Compound & Space group & Case & Method & Remark & Result \\
\hline
Y5Ge3/InGaP2(001) Schottky contact & - & - & ML-DFT-r2SCAN & - & interfacial energy -1.14 J m-2 \\
AgLaSe2 & P-3m1 & - & ML-DFT-r2SCAN & - & G 15.7 GPa \\
Ca2MnV2O8·2H2O & P-1 & - & ML-r2SCAN+U & - & G 36.8 GPa \\
ScBiH7N2F7 & R-3m & - & ML-r2SCAN+rVV10 & - & effective mass of electrons 1.53 m_e \\
a-Al0.47Y0.27Si0.22Ti0.04O1.63 & - & - & ML-DFT-HSE06 & a learned potential made the glass & estimated band gap including tail states 4.91 eV \\
In0.875Al0.125As0.1875P0.8125/MgSe on Zn0.25Cd0.75Se(001) & - & - & ML-HSE06+SOC & this method failed a lab check & VBO (In0.875Al0.125As0.1875P0.8125 relative to MgSe) 1.44 eV \\
CoPd2ZrO6 (cobalt palladium zirconium oxide) & P1, no. 1 & Al replacing Pd & ML-r2SCAN with HSE06 band edges & further charges may be stable & transition level ε(0/1-) measured from the VBM 0.59 eV \\
LiYZnP2 (lithium yttrium zinc phosphide) & P3m1, no. 156 & missing Li atom, in the growth environment that most promotes this defect & ML-r2SCAN with HSE06 band edges & further charges may be stable & formation energy for EF in the middle of the band gap 0.31 eV \\
ordered NaIn0.125Ga0.875Te2 & Cc, no. 9 & (021) surface plane & an ML model of the study of adsorption in HSE06+D4 (starting from r2SCAN+rVV10's structures) & - & CO adsorption energy (HSE06+D4) -0.34 eV \\
amorphous silicon lanthanum scandium oxynitride (La/(Si+La+Sc) = 0.35, Sc/(Si+La+Sc) = 0.07, N/(N+O) = 0.27) & - & - & an ML model of a learned potential & - & dens. 4.28 g/cm3 \\
DySc2Se3 (dysprosium scandium selenide) & Immm, no. 71 & - & ML-DFT-r2SCAN & - & ħω_p 5.51 eV \\
Ga2Si4O11 & C222, no. 21 & - & ML-DFT-HSE06 & - & estimated VBM–CBM gap 5.94 eV \\
Ba4Fe2O9 (barium iron oxide) & P21/c, no. 14 & As replacing Ba, in the growth environment that most promotes this defect & ML-r2SCAN with HSE06 band edges & further charges may be stable & formation energy for EF in the middle of the band gap 2.12 eV \\
ordered Cd0.5Zn0.5Sb0.5As0.5 & P21/c, no. 14 & Zn antisite on the As site & ML-r2SCAN with HSE06 band edges & further charges may be stable & transition level ε(0/1-) measured from the VBM 0.11 eV \\
P-3m1 BaMg2Sb2(10-11) on R-3m GeSb2Te4(0001) & - & - & ML-r2SCAN+rVV10 with HSE06 band edges & - & VBO (BaMg2Sb2 relative to GeSb2Te4) 0.42 eV \\
DyZn6BiO8 (dysprosium zinc bismuth oxide) & I4/mmm, no. 139 & - & ML-DFT-r2SCAN & - & ħω_p 2.73 eV \\